Estimates for ideal, clean interfaces

compound & method & remark & work of separation (WoS) [J/m^2] \\
\hline
FePt(101) [P4/mmm]/SrSn(001) [Cmcm] & ML-predicted r²SCAN+rVV10 & - & 2.02 \\
CaAg(010) [Cmcm]/La$_2$O$_3$(0001) [P$\bar{3}$m1] & ML-predicted r²SCAN+rVV10 & this method failed a lab check: work of separation & 0.84 \\
CaCd$_2$Sb$_2$(0001) [P$\bar{3}$m1]/KLaTe$_2$(0001) [R$\bar{3}$m] & ML-predicted r²SCAN+rVV10 & - & 0.47 \\
ZrPtGe(100) [Pnma]/KH(100) [Fm$\bar{3}$m] & ML-predicted r²SCAN+rVV10 & this method failed a lab check: work of separation & 1.2 \\